Approximate values from a learned model for known or invented materials.

crystal & symmetry & functional & remark & result \\
\hline
Po2 Te3 Zr1 & Cmcm, No. 63 & ML-r2SCAN meta-GGA & - & formation energy -0.52 eV per atom \\
amorphous Al90La10 oxynitride with 49% N & - & ML-r2SCAN+rVV10 & a learned potential made the glass & Young's modulus 173 GPa \\
ordered Mg₀.₂₅Cd₀.₇₅Br₂ & R3̄m, No. 166 & ML-r2SCAN+rVV10 & - & bulk modulus 21.2 GPa \\
rubidium hexafluororuthenate(V) & R3̄m, No. 166 & ML-r2SCAN meta-GGA & - & static dielectric constant 5.23 \\
glassy silicon boron titanium oxide (B/(Si+B+Ti) = 0.29, Ti/(Si+B+Ti) = 0.18) & - & ML-r2SCAN+rVV10 & a learned potential made the glass & density 2.32 g/cm³ \\
R3̄m NaInS₂ (101̄4) on Fd3̄m CoCr₂O₄ (100) & - & ML-r2SCAN+rVV10 & this method failed a lab check & work of separation 1.21 J/m² \\
CsSm(CO3)2 & Ima2 & ML-r2SCAN meta-GGA & 4f levels left out & predicted band gap 4.99 eV \\
Bi₂SeTe₂ in bilayer form & - & ML-r2SCAN+rVV10 & this method failed a lab check & work of separation 0.296 J/m² \\